ML estimates for possibly hypothetical materials.

With ML-r2SCAN with HSE06 band edges, we obtain for F substituting for O (FO) in Ruddlesden-Popper Ca3O7Ti2 (in the growth that favours it most) (remark: further charges may be stable) a formation energy ΔE_f with the Fermi level at the center of the bandgap of -1.93 eV. With an ML model of the study of adsorption in HSE06 (starting from r2SCAN's structures), we obtain for a (111) slab of Ag2GeHgTe4 (Pc) an adsorption energy E_ads of H at the HSE06 level of 0.33 eV. Calculations on C on N's site in BaSi7N10 (Pc) with ML-r2SCAN with HSE06 band edges (remark: further charges may be stable) yield a (-1/0) thermodynamic transition level above the valence band edge of 1.93 eV. Calculations on amorphous Si54Te24Se22 with ML-r2SCAN+D3 (remark: a learned potential made the glass) yield an estimated gap without tail states of 1.56 eV. Calculations on P4ScY3 (Cmmm) with ML-DFT (r2SCAN) yield a Drude plasma frequency of 1.75 eV. With an ML model of a dielectric-dependent hybrid + spin-orbit coupling, we obtain for the junction between β-Al1.25In0.25Ga0.5O3 and β-(InxGa1−x)2O3 (x = 0.125) grown on β-Al1.5Ga0.5O3(−201) (remark: this method failed a lab check) a valence band discontinuity ΔE_v (positive if higher in β-Al1.25In0.25Ga0.5O3) of -0.27 eV. With ML-r2SCAN+U and HSE06, we obtain for Cu9O10 (P2_1/c) a total (electronic + ionic) dielectric constant of 10.7. Calculations on Cu10MnNb6RhZr6 (P2_1/c) with ML-r2SCAN, from the Fermi surface yield an average Drude plasma frequency of 2.39 eV. Calculations on Al12Ge3P2Pb5Au8 (C2) with ML-DFT (r2SCAN) yield a bulk modulus B of 81 GPa. With ML-DFT (r2SCAN), we obtain for La8NP3Te4 (R-3m) a Drude plasma frequency of 2.59 eV. With ML-r2SCAN+rVV10, we obtain for amorphous Pb55Ge34Al11 oxide (remark: a learned potential made the glass) an energy of formation ΔE_f of -1.73 eV per atom. Calculations on melt-quenched amorphous Hf-Si-Al-O (cation ratio Hf:Si:Al = 87:8:5) with ML-r2SCAN with HSE06's shift (remark: a learned potential made the glass; this method failed a lab check) yield an estimated Tauc gap of 5.57 eV. With an ML model of the study of adsorption in HSE06+D4 (starting from r2SCAN's structures), we obtain for a (20-21) slab of Ba2P (P6_3/mmc) a H adsorption energy (HSE06+D4) of -0.79 eV. Calculations on Ba3O6V (Cmc2_1) (at 300 K) with ML-r2SCAN+U yield a phonon thermal conductivity of the isotopically pure crystal of 1.20 W/mK. Calculations on the (100) surface of RaAu3Ge2 (C2/m) with ML-DFT (r2SCAN) yield a γ_surf of 0.60 J/m2. With ML-HSE06 + spin-orbit coupling, we obtain for In0.1875Ga0.8125P/Al0.6875Ga0.3125As on GaP(001) (remark: this method failed a lab check) a valence band discontinuity ΔE_v (positive if higher in In0.1875Ga0.8125P) of -0.21 eV. Calculations on melt-quenched amorphous Si-Te-Ge (38 at.% Te and 16 at.% Ge, balance Si) with ML-r2SCAN with HSE06's shift (remark: a learned potential made the glass; this method failed a lab check) yield an estimated Tauc gap of 0.82 eV. Calculations on Sr2CaMoN4 (Pmn21) with ML-DFT (r2SCAN) yield a total (electronic + ionic) dielectric constant of 11.0. With ML-DFT (r2SCAN), we obtain for melt-quenched amorphous Ti-La-Zr-O (cation ratio Ti:La:Zr = 83:9:8) (remark: a learned potential made the glass) a static dielectric constant of 30.9. With ML-r2SCAN with HSE06's shift, we obtain for melt-quenched amorphous Se-Nb-Ge (37 at.% Nb and 16 at.% Ge, balance Se) (remark: a learned potential made the glass; this method failed a lab check) an estimated Tauc gap of 1.92 eV. Calculations on amorphous Sr57Pd36Mg7 oxide with ML-DFT (r2SCAN) (remark: a learned potential made the glass) yield a static dielectric constant of 12.9. With ML-DFT (r2SCAN), we obtain for crystalline Ni3Pt on amorphous HfO2 with 4.5 O/nm² between them (remark: a learned potential made the glass) an unrelaxed W_sep of 2.16 J/m2. Calculations on amorphous Al37Bi34Sc29 oxide with ML-r2SCAN with HSE06's shift (remark: a learned potential made the glass; this method failed a lab check) yield an estimated Tauc gap of 3.79 eV. Calculations on AgAlCdTe3 (C222) (at 300 K) with ML-r2SCAN+rVV10 yield a phonon thermal conductivity of the isotopically pure crystal of 1.47 W/mK.